Estimated by a model fitted to DFT

Formula  Space group  System  Method  Remark  Result
zinc-blende gallium arsenide  F-43m  P<sub>As</sub>-W<sub>Ga</sub>  estimated HSE06  shallow levels aren't counted  trap depth E<sub>c</sub> − E<sub>t</sub> (3+/2+) 1.3 eV
monoclinic ZrO2  P21/c  vacancy of Zr next to interstitial vanadium (V, which isn't a vacancy)  ML-predicted HSE06  shallow levels aren't counted  trap depth E<sub>c</sub> − E<sub>t</sub> (2+/+) 4.27 eV
c-silicon  -  Ag<sub>Si</sub>-Co<sub>i</sub>  surrogate HSE06  shallow levels aren't counted  trap depth E<sub>c</sub> − E<sub>t</sub> (0/−) 0.34 eV
beta-gallium oxide  C2/m  Lu<sub>Ga</sub>-F<sub>i</sub>  ML-predicted HSE06  shallow levels aren't counted  trap depth E<sub>c</sub> − E<sub>t</sub> (+/0) 3.72 eV